Estimates, from a fitted model

Each compound, then its ML-estimated total thermal conductivity [W/(m K)]
orthorhombic KSe<sub>2</sub>IO<sub>7</sub> (Cmcm), 0.93
SnLi<sub>2</sub>SiS<sub>4</sub>, 1.50
monoclinic Ca4DyFe3O10 (Cm), 3.79
Ca<sub>1.008</sub>Mg<sub>0.984</sub>Fe<sub>0.005</sub>Mn<sub>0.003</sub>C<sub>2</sub>O<sub>5.9</sub>S<sub>0.1</sub>, 5.2
triclinic V<sub>2</sub>Ge<sub>4</sub>S<sub>13</sub> (P-1), 2.14
NbTlSi<sub>3</sub>O<sub>9</sub>, 2.09
cubic CsSnBrO<sub>2</sub> (Pm-3m), 2.21
NaTeF<sub>2</sub>SeO<sub>7</sub>, 1.42